crystal	symmetry	method	remark	minimum lattice thermal conductivity κ_min [W/m-K]
YHfSc2Zn3Ni2	I4mm	ML-r2SCAN	probably metallic, and in good metals electrons carry most of the heat	0.79
zircon-type terbium(III) arsenate	-	ML-r2SCAN	-	1.2
BaFeDy2O8	P-1, no. 2	ML-r²SCAN+U	-	0.9
Pb3Ga3Ge2NbO14	P321, no. 150	ML-r2SCAN	-	0.9
Zn10Cu5Ag6Pt3	I4/mmm, no. 139	ML-r2SCAN	probably metallic, and in good metals electrons carry most of the heat	0.74
PdAu3Ga8	Pm-3m, no. 221	ML-r2SCAN	probably metallic, and in good metals electrons carry most of the heat	0.52
Sr7In3MoO3	Cmmm, no. 65	ML-r2SCAN	probably metallic, and in good metals electrons carry most of the heat	0.57
BaMgGaGeN	P2_1/m, no. 11	ML-r2SCAN	-	0.76
Au7Ag	P4/mmm	ML-r2SCAN	probably metallic, and in good metals electrons carry most of the heat	0.43
Ca6Y2Al	P-3c1, no. 165	ML-r2SCAN	probably metallic, and in good metals electrons carry most of the heat	0.46
Sr6Al4Ga5Co10Si5	P-31m	ML-r2SCAN	probably metallic, and in good metals electrons carry most of the heat	0.9
WRhAu	P4/nmm, no. 129	ML-r2SCAN	probably metallic, and in good metals electrons carry most of the heat	0.73
Na4Mo3W2O17	P-1, no. 2	ML-r2SCAN	-	0.8
Al3Ir2Mg	P4/mmm, no. 123	ML-r2SCAN	probably metallic, and in good metals electrons carry most of the heat	1.0
Ti3FePt2Ga2Al	Amm2, no. 38	ML-r2SCAN	probably metallic, and in good metals electrons carry most of the heat	1.0
Y4AuS2	Cmcm	ML-r2SCAN	probably metallic, and in good metals electrons carry most of the heat	0.67
BeCdSn2P4	I-4, no. 82	ML-r2SCAN	-	0.80
SrY6Lu16C	R3m, no. 160	ML-r2SCAN	probably metallic, and in good metals electrons carry most of the heat	0.41
YZnAu2Ga2	P-3m1, no. 164	ML-r2SCAN	probably metallic, and in good metals electrons carry most of the heat	0.52
SrLa2Sn9	P4/mmm, no. 123	ML-r2SCAN	probably metallic, and in good metals electrons carry most of the heat	0.44
Ba2MnPt4Ga3	P-4m2, no. 115	ML-r2SCAN	probably metallic, and in good metals electrons carry most of the heat	0.44
Sr2Ni3AgAl4	P-4m2, no. 115	ML-r2SCAN	probably metallic, and in good metals electrons carry most of the heat	0.70
Mn3CrO7	C222_1, no. 20	ML-r²SCAN+U	-	2.0
TiZn10Co21Pt	C2/m, no. 12	ML-r2SCAN	probably metallic, and in good metals electrons carry most of the heat	1.2
ScNbSn	P4/nmm, no. 129	ML-r2SCAN	probably metallic, and in good metals electrons carry most of the heat	0.63
Ta4Nb8Zn2Ag	C2	ML-r2SCAN	probably metallic, and in good metals electrons carry most of the heat	0.73
Y2Cu3Zn	Cm, no. 8	ML-r2SCAN	probably metallic, and in good metals electrons carry most of the heat	0.62
LaY5Al6	Immm, no. 71	ML-r2SCAN	probably metallic, and in good metals electrons carry most of the heat	0.72
LaBa5Mg6	Immm	ML-r2SCAN	probably metallic, and in good metals electrons carry most of the heat	0.32
Sr2YRh2	Immm, no. 71	ML-r2SCAN	probably metallic, and in good metals electrons carry most of the heat	0.46
Sc3BaGa3	C2/m, no. 12	ML-r2SCAN	probably metallic, and in good metals electrons carry most of the heat	0.65
TcRu	P-6m2	ML-r2SCAN	probably metallic, and in good metals electrons carry most of the heat	1.4